Estimates from a network trained on simulations for known or invented materials (not first-principles results)

(01-1) Cs2Cd(NO3)4 surface in P-1, from the bulk band edges
functional: ML-r2SCAN+U
ionisation energy: 6.8 eV

amorphous B72Ge17Si11 oxide
functional: ML-r2SCAN+rVV10
remark: a learned potential made the glass
modulus of elasticity in tension: 31 GPa